Estimated by a model fitted to DFT

With ML-r2SCAN+rVV10, we obtain for RbGeI3(110) with a Ca2SnO4(010) overlayer a work of separation W_sep of 0.55 J/m2.

Calculations on Fm-3m LaMg3(111) on P6/mmm ZrB2(10-11) with ML-r2SCAN+rVV10 yield a work of separation W_sep of 2.72 J/m2.

With ML-r2SCAN+rVV10, we obtain for SrCN2(11-20) with a Pt2Si3(0001) overlayer (remark: this method failed a lab check: work of separation) a work of separation W_sep of 1.17 J/m2.

Calculations on BaMgF4(010) with a KDyS2(10-14) overlayer with ML-r2SCAN+rVV10 yield a work of separation W_sep of 0.74 J/m2.

Calculations on SiC(111)B [F-43m] with a PtTe2(0001) overlayer with ML-r2SCAN+rVV10 (remark: this method failed a lab check: work of separation) yield a work of separation W_sep of 0.86 J/m2.

Calculations on InS(100) with an Au(110) overlayer with ML-r2SCAN+rVV10 (remark: this method failed a lab check: work of separation) yield a work of separation W_sep of 0.73 J/m2.

With ML-r2SCAN+rVV10, we obtain for Lu2Si2O7(010) with a TmIn3(110) overlayer (remark: this method failed a lab check: work of separation) a work of separation W_sep of 1.43 J/m2.

Calculations on Pnma TiB(001) on C2/m Ni3Sn4(100) with ML-r2SCAN+rVV10 yield a work of separation W_sep of 3.4 J/m2.

With ML-r2SCAN+rVV10, we obtain for Fm-3m PtSn2(111) on Cmcm HfTe5(010) a work of separation W_sep of 0.34 J/m2.

With ML-r2SCAN+rVV10, we obtain for TaBO4(100) with a TiSe2(0001) overlayer (remark: this method failed a lab check: work of separation) a work of separation W_sep of 0.31 J/m2.

Calculations on Mo2N(100) with a ScSi(111) overlayer with ML-r2SCAN+rVV10 yield a work of separation W_sep of 2.67 J/m2.

With ML-r2SCAN+rVV10, we obtain for Fm-3m CoSi2(111) on Im-3m Li(111) a work of separation W_sep of 2.4 J/m2.